Read every value below as a machine-learned estimate of what the stated method would give, not as a calculation or measurement. Some random noise has been added.

The ML-HSE06 number for the defect binding energy (pair and separate parts all uncharged, positive means bound) of the 1NN complex of the P_O substitutional defect with C at a site normally held by O in rock-salt MgO is 1.7 eV.
Q: What is the ML-HSE06 neutral-pair binding energy (positive when the pair is more stable than its separate neutral parts) for a single Nb interstitial adjacent to a single N interstitial in GaSb? A: 2.53 eV.
ML-HSE06 | the Sb_O substitutional defect next to Ag at a site normally held by Al in Al2O3 (C2/m) | defect-pair binding energy (all species neutral, positive for attraction) | about 3.28 eV
In the ML-HSE06 description of a pair of adjacent defects in Si (Fd-3m) comprising the Zn-on-Si substitution and Ti at an interstitial site (remark: all defects neutral), the binding energy is 2.3 eV.
Based on ML-r2SCAN, the work of separation (relaxed, with the impurity staying on whichever surface gives the lower energy) for the Ag(111)/ReB2(11-20) (rhenium diboride structure) interface after the addition of 0.85 ML of Si (remark: not checked against measurements) is estimated at about 1.20 J/m2.
ML-r2SCAN+rVV10 impurity-modified work of separation for the Rh(001)/MgGa2O4(001) (spinel structure) boundary decorated with 7.2e14 atoms/cm² of S (remark: this method failed a lab check: a work of adhesion's change between two substrates): 0.3 J/m².
Estimated pair binding energy (neutral charge states, negative if unbound) for the first-neighbour pair formed by the F_O substitutional defect and one Bi atom in place of a host O atom in MgO (Fm-3m) (ML-HSE06): 5.18 eV.
